Estimated by a model fitted to DFT

P63/mmc NiSb(10-10) on R-3m NaLuS2(10-14) by ML-r²SCAN+rVV10 (remark: this method failed a lab check: work of separation) -> work of separation per unit area 0.42 J/m^2